ML-r2SCAN+rVV10 predicts that Ca2Sn2TeSe3 (P-3, trigonal) (evaluated at temperature T = 300 K) has a lattice thermal conductivity of 1.2 W/(m K). ML-DFT (r2SCAN) gives BaLi2Ca2Al4Si5O20 (P-3, trigonal) (evaluated at temperature T = 300 K) a lattice thermal conductivity of 3.4 W/(m K). ML-r2SCAN+U gives NaZn2NiAg2F13 (C2/c, monoclinic) (evaluated at temperature T = 300 K) a lattice thermal conductivity of 1.8 W/(m K). ML-r2SCAN+rVV10 gives ZnGeSb2 (I-42d, tetragonal) (evaluated at temperature T = 300 K) a lattice thermal conductivity of 17 W/(m K). ML-r2SCAN+rVV10 predicts that SnSi2As3 (Pmmn, orthorhombic) (evaluated at temperature T = 300 K) has a lattice thermal conductivity of 11 W/(m K). ML-r2SCAN+rVV10 gives In8Sb8Te3Se7S14 (P-1, triclinic) (evaluated at temperature T = 300 K) a lattice thermal conductivity of 0.9 W/(m K). ML-DFT (r2SCAN) predicts that Mg3Te2O9 (P63/mmc) (at 300 K) has a lattice thermal conductivity of 10 W/(m K). ML-DFT (r2SCAN) predicts that BaHoGaO4 (P2_12_12_1, orthorhombic) (evaluated at temperature T = 300 K) has a lattice thermal conductivity of 2.6 W/(m K). ML-r2SCAN+U predicts that NiPdO3 (R3c) (at 300 K) has a lattice thermal conductivity of 34 W/(m K). ML-DFT (r2SCAN) gives La2Si2O7 (C2/m) (at 300 K) a lattice thermal conductivity of 4 W/(m K). ML-r2SCAN+rVV10 gives InSe2 (C2/m, monoclinic) (evaluated at temperature T = 300 K) a lattice thermal conductivity of 3.2 W/(m K). ML-DFT (r2SCAN) predicts that SrBe2N2 (I4/mcm, tetragonal) (evaluated at temperature T = 300 K) has a lattice thermal conductivity of 16 W/(m K). ML-r2SCAN+rVV10 gives HgIn2Se3 (C2/m, monoclinic) (evaluated at temperature T = 300 K) a lattice thermal conductivity of 1.0 W/(m K). ML-r2SCAN+rVV10 predicts that CaSi4Sn7Se16 (Pmm2) (at 300 K) has a lattice thermal conductivity of 0.5 W/(m K). ML-r2SCAN+U predicts that BaMg7Zn7FeS16 (P2_1, monoclinic) (evaluated at temperature T = 300 K) has a lattice thermal conductivity of 2.6 W/(m K). ML-DFT (r2SCAN) predicts that Ba2Ti6CdCu3O18 (P-1, triclinic) (evaluated at temperature T = 300 K) has a lattice thermal conductivity of 3.0 W/(m K).